Formula, Symmetry, Functional, ħω_p (max) [eV]
Ba9Ta10Mn6Nb3Al21, P-4, ML-DFT (r2SCAN), 1.79
Zr2FeRh2, "Cmce, #64", ML-DFT (r2SCAN), 3.31
Sc5Mn3, "P6_3/mcm, #193", ML-r²SCAN+rVV10, 1.90
Rh2PdZn, "P4/mmm, #123", ML-DFT (r2SCAN), 6.17
SrLa2Zn2, "P4/mbm, #127", ML-DFT (r2SCAN), 2.72
Ta5NbC5, "C2/m, #12", ML-DFT (r2SCAN), 4.57
RhAu2Al2, "I4/mmm, #139", ML-DFT (r2SCAN), 6.93
ScV4C5, Immm, ML-DFT (r2SCAN), 4.22
Ti3Ga4In, "P4/mmm, #123", ML-DFT (r2SCAN), 4.14
Ca3AgAu2In3, "P-62m, #189", ML-DFT (r2SCAN), 5.54
SbPAuS4, "P4/nmm, #129", ML-DFT (r2SCAN), 3.33
Mg2Ni4Si3, Cmce, ML-DFT (r2SCAN), 4.65
Ga2CuSnAu12, "Amm2, #38", ML-DFT (r2SCAN), 6.28
CaLaAl, "Cmcm, #63", ML-DFT (r2SCAN), 2.95
Ta2Al8ZnCr2W14, "P4/mmm, #123", ML-DFT (r2SCAN), 4.05
Zr2PdInO, P4/mmm, ML-DFT (r2SCAN), 4.03
Tm2Ni2In, "Cmmm, #65", ML-DFT (r2SCAN), 5.50
Ba3RhAs3, "P6_3/mmc, #194", ML-DFT (r2SCAN), 3.05
Ba5Pd4, "C2/m, #12", ML-DFT (r2SCAN), 2.43
Yb2Y3Bi3, P63/mcm, ML-r²SCAN+rVV10, 1.70
SnGe3, P-4m2, ML-DFT (r2SCAN), 0.77
BaCoVTe3, "P2_1/m, #11", ML-r²SCAN+rVV10, 1.47
PrNdTe2, "P4/mmm, #123", ML-r²SCAN+rVV10, 5.76
Pr7P5Te, "Cmcm, #63", ML-DFT (r2SCAN), 2.90
Cu3Mn3Se8, "R-3m, #166", ML-DFT (r2SCAN), 2.74
Zr2Ti3Cr3Sn2S10, "Cmmm, #65", ML-DFT (r2SCAN), 2.91
V5W2Rh, "I4/mmm, #139", ML-DFT (r2SCAN), 5.06
BaCo4Zn8, "I4/mmm, #139", ML-DFT (r2SCAN), 4.26
Sr6TiRe6O22, "Immm, #71", ML-DFT (r2SCAN), 3.27
AlFe3Cu8Ir3Au, I-4m2, ML-DFT (r2SCAN), 4.08
silver bismuth sulphide, "P4/mmm, #123", ML-r²SCAN+rVV10, 1.63
CaIr2Ge2, "P4/nmm, #129", ML-DFT (r2SCAN), 4.59